AlN in P63mc, point defect Ti(Al); ML-PBE0 (remark: further charges may be stable); donor level (0/1+) above E_v 3.8 eV
Ag2ZnSnS4 in I-4, Sb on Sn's site; ML-HSE06 (remark: further charges may be stable); donor level (0/1+) above E_v 1.1 eV
Mg2CoH7 in C2, H vacancy; ML-HSE06 (remark: further charges may be stable); donor level (0/1+) above E_v 2.4 eV
K2O3Ti in Cmcm, point defect Nb(Ti); ML-r2SCAN with HSE06 band edges (remark: further charges may be stable); donor level (0/1+) above E_v 4.0 eV
Bi3NbO7 in P-1, point defect Bi(Nb); ML-HSE06 (remark: further charges may be stable); donor level (0/1+) above E_v 0.4 eV
CrO4Tl2 in C2/m, point defect F(O); ML-r2SCAN with HSE06 band edges (remark: further charges may be stable); donor level (0/1+) above E_v 1.8 eV
BiI3 in P-31m, interstitial Ga; ML-r2SCAN+rVV10 with HSE06 band edges (remark: further charges may be stable); donor level (0/1+) above E_v 2.2 eV
GeSi7 in P-43m, point defect P(Ge); ML-HSE06 (remark: further charges may be stable); donor level (0/1+) above E_v 0.9 eV
Ag2H32Mg7Na14Zn in I-4m2, point defect Dy(Na); ML-r2SCAN with HSE06 band edges (remark: further charges may be stable; 4f levels left out); donor level (0/1+) above E_v 3.3 eV
CuIn3La3S10Sb3Si in P63, point defect Mg(Cu); ML-r2SCAN+rVV10 with HSE06 band edges (remark: further charges may be stable); donor level (0/1+) above E_v 1.6 eV
IrP2 in P21/c, point defect O(P); ML-HSE06 (remark: further charges may be stable); donor level (0/1+) above E_v 0.7 eV
CaO3Sr2 in P-3m1, point defect La(Sr); ML-HSE06 (remark: further charges may be stable); donor level (0/1+) above E_v 4.9 eV